# Neural-network predictions for possibly hypothetical materials (not first-principles results)

barium yttrium silver selenide BaYAgSe3 (Cmcm), (0 0 1) face, from the bulk band edges
functional: ML-r²SCAN+rVV10
ionization energy: 4.69 eV

Y2Pt3Si (Pc), (010) surface
functional: an ML model of the study of adsorption in HSE06 (starting from r²SCAN's structures)
adsorption energy of O by HSE06: -1.61 eV

iron cobalt germanide FeCo2Ge3 (Cmmm)
functional: ML-r2SCAN meta-GGA
phonon-limited resistivity at 300 K: 18.0 μΩ cm

Co2AlZrLaSeO10 (P-1), 300 K
functional: ML-r2SCAN meta-GGA
isotopically pure lattice thermal conductivity: 3.8 W/(m K)

barium bismuth sulfide Ba3Bi2S6 (P-1)
functional: ML-r²SCAN+rVV10
mean electron effective mass: 1.05 m_e

Fe3Zn intermetallic (Pm-3n), (1 0 0) face
functional: ML-RPBE
adsorption energy of H by RPBE: -0.50 eV

scandium sulfide Sc2S3 (I41md), (1 0 0) face
functional: ML-r2SCAN meta-GGA
ionization energy: 5.96 eV

Ti3Al9Ni14Mo (P63/mmc)
functional: ML-r2SCAN meta-GGA
estimated band gap: 0.00 eV

Ca5OSe4 (I4)
functional: ML-r²SCAN+rVV10
estimated band gap: 2.77 eV

monolayer BiOCl on CoSi2(111)
functional: ML-r²SCAN+rVV10
unrelaxed work of separation: 0.26 J/m²

C2/c Ta2O5(111) on R-3c GaF3(01-12)
functional: ML-r²SCAN+rVV10 with HSE06 band edges
valence offset (film less substrate): 3.22 eV

Al5Zr2Ca4Li12Si3 (R-3m)
functional: ML-r2SCAN meta-GGA
phonon-limited resistivity at 300 K: 50 μΩ cm

barium palladium sulfide BaPd2S4 (P21/m), As_S defect
functional: ML-r²SCAN with HSE06 band edges
remark: further charges may be stable
transition level above valence band (0/-1): 1.09 eV

melt-quenched amorphous B0.65Ge0.15Si0.1La0.1O1.625
functional: ML-r²SCAN+rVV10
remark: a learned potential made the glass
Young's modulus: 43.3 GPa

K3Na2Ag5I4Cl6 (Cmcm)
functional: ML-r²SCAN+rVV10
hole mass: 1.20 m_e

cesium potassium zirconium sulfide CsKZrS3 (C2/c)
functional: ML-r²SCAN+rVV10
mean electron effective mass: 1.32 m_e

a-HfSiO4 with an Ir overlayer
functional: ML-r2SCAN meta-GGA
remark: a learned potential made the glass
unrelaxed work of separation: 0.90 J/m²

RbAsS6 (Pmn21)
functional: ML-r²SCAN+rVV10
mean electron effective mass: 2.16 m_e

CoSe bilayer
functional: ML-r²SCAN+rVV10
remark: this method failed a lab check
work of separation: 0.380 J/m²

W3SiO2 (P63/mmc), (20-21) surface
functional: ML-r2SCAN meta-GGA
surface energy: 1.51 J/m2

aluminum phosphide AlP (F-43m), Te_P defect
functional: ML-HSE06 hybrid DFT
remark: further charges may be stable
transition level above valence band (+1/0): 2.30 eV

CaP7 (P21/c), (001) surface, from the bulk band edges
functional: ML-HSE06 hybrid DFT
ionization energy: 5.04 eV

Be2Ga5Si2As9 (P-1)
functional: ML-HSE06 hybrid DFT
estimated band gap: 1.64 eV

NiSi(011) with an Ir(001) overlayer
functional: ML-r²SCAN+rVV10
remark: this method failed a lab check
work of separation: 4.73 J/m²